Machine-learning estimates, not calculations

Compound, Theory, Remark, Work of separation [J/m²]
ScPd3 (110) deposited on germanium selenide (001), ML-predicted r2SCAN+rVV10, this method failed a lab check: work of separation, 2.4
silver (111) deposited on TmAu (111), ML-predicted r2SCAN+rVV10, -, 2.2
tantalum nitride (10-10) (P-6m2) deposited on nickel(II) sulfide (11-20), ML-predicted r2SCAN+rVV10, -, 0.9
tin (100) deposited on cadmium tin phosphide (110), ML-predicted r2SCAN+rVV10, this method failed a lab check: work of separation, 0.9
sodium chloride (110) deposited on calcium sulfate (001), ML-predicted r2SCAN+rVV10, -, 0.3
platinum digermanide (010) deposited on Ru2Si (001), ML-predicted r2SCAN+rVV10, -, 3
hafnium diboride (0001) deposited on cadmium (10-10), ML-predicted r2SCAN+rVV10, -, 3.4
hafnium diboride (10-11) deposited on vanadium nitride (100), ML-predicted r2SCAN+rVV10, -, 2.9
tricalcium tungstate (010) deposited on BST50 (100) [perovskite (110)], ML-predicted r2SCAN+rVV10, -, 1.7
lanthanum antimonide (100) deposited on lanthanum tristannide (110), ML-predicted r2SCAN+rVV10, -, 1
Pt2Ge3 (100) deposited on KErS2 (0001), ML-predicted r2SCAN+rVV10, this method failed a lab check: work of separation, 0.4
beryllium (0001)/Ta-terminated ε-Fe2N-type ditantalum nitride (10−11), ML-predicted r2SCAN+rVV10, "this method has passed no lab check, and failed one on pairs that react", 3.9
P-6m2 NbN(10-11) on I41md NbAs(103), ML-predicted r2SCAN+rVV10, -, 2.9
NbPd3 (101) deposited on tungsten diphosphide (010), ML-predicted r2SCAN+rVV10, -, 3.9
platinum silicide (011) deposited on RbAgO (110), ML-predicted r2SCAN+rVV10, this method failed a lab check: work of separation, 0.7
titanium trialuminide (001) deposited on rubidium oxide (100), ML-predicted r2SCAN+rVV10, this method failed a lab check: work of separation, 0.5
hexagonal niobium nitride (10-10) deposited on indium (101), ML-predicted r2SCAN+rVV10, -, 1.1
Cmcm CrB(111) on Fm-3m ZrN(100), ML-predicted r2SCAN+rVV10, -, 2.8
InGaO3 (0001) deposited on AgScSe2 (10-10), ML-predicted r2SCAN+rVV10, -, 0.9
dihafnium silicide (101) deposited on titanium monoxide (001), ML-predicted r2SCAN+rVV10, -, 2.5
Pm-3m ScRh3(111) on R3m MoS2(0001), ML-predicted r2SCAN+rVV10, this method failed a lab check: work of separation, 2
RbSmSe2 (0001) deposited on silicon (111), ML-predicted r2SCAN+rVV10, -, 0.4
ScAlN2 (010) [wurtzite (10-10)] deposited on gadolinium vanadate (110), ML-predicted r2SCAN+rVV10, -, 2
zirconium (0001)/tungsten carbide-type molybdenum monocarbide (10−10), ML-predicted r2SCAN+rVV10, "this method has passed no lab check, and failed one on pairs that react", 5.7
magnesium iodide (0001) deposited on indium monosulfide (010), ML-predicted r2SCAN+rVV10, -, 0.2
titanium disilicide (010) (Cmcm) deposited on YPt3 (100), ML-predicted r2SCAN+rVV10, -, 4.7
magnesium telluride (10-10) deposited on titanium dioxide (101) (P4_2/mnm), ML-predicted r2SCAN+rVV10, -, 0.6
ZrRu (100) deposited on BaZrN2 (001), ML-predicted r2SCAN+rVV10, this method failed a lab check: work of separation, 1.7
I4/mmm WSi2(001) on R-3m Bi2Te3(0001), ML-predicted r2SCAN+rVV10, this method failed a lab check: work of separation, 0.7
strontium (001)/TiAl-terminated antiperovskite-type Ti3AlN (111), ML-predicted r2SCAN+rVV10, "this method has passed no lab check, and failed one on pairs that react", 1.6
Pm-3m PrMg(100) on I4/mmm Ca2ZnN2(001), ML-predicted r2SCAN+rVV10, this method failed a lab check: work of separation, 1.4
Co2FeAl (100) deposited on MnPd (101), ML-predicted r2SCAN+rVV10, -, 3.5